Surrogate-model predictions for materials that may not exist

[ML-HSE06+SOC] Ga0.25Al0.75Sb/AlSb0.75As0.25 heterojunction on InP(110): estimated Eg(AlAs0.25Sb0.75) = 1.16 eV
[ML-HSE] SrMgOS (space group Cmc21): electronic polarizability = 8.7 Å³ per formula unit
[ML-r2SCAN shifted to the HSE06 gap] MgPO4 (space group I-4): refractive index for 589 nm light polarised parallel to the c-axis = 1.43
[ML-r²SCAN] K2SrTa3Ir3I18 (space group P1), temp. 300 K: off-diagonal contribution to lattice thermal conductivity in percent = 29.3
[ML-DD-r2SCANH with spin-orbit coupling] LuAsSe4 (space group P21/c): bandgap difference (lowest direct − fundamental, DD-r2SCANH) = 0.070 eV
[ML-r²SCAN] Cu2AsPO7 (space group Cm), temp. 300 K: percent 4-phonon contribution to τ⁻¹ of heat-carrying phonons = 29.8
[ML-r2SCAN+rVV10 shifted to the HSE06 gap] C5H3InN6 (space group P21/c): static index of refraction (electronic only) = 1.79
[ML-r2SCAN+rVV10] R-3m CaCN2(01-12) on Cmc21 Cs2Se3(010): potential step due to the interface dipole = 0.99 eV
[ML-r²SCAN] SrMg3Ga (space group P21/m): B = 35 GPa
[ML-r²SCAN] Pd2Ag3Co2 (space group P63/mmc): absorptive part of the interband relative permittivity at 2 eV = 15.7
[ML-r²SCAN] ScHf4As5 (space group I4/mmm): D_calc = 9.6 g/cc
[ML-r2SCAN+rVV10] R-3m GeSb2Te4(0001) on R-3c CaCO3(10-14), fit 2: shortest interfacial contact distance = 3.08 angstrom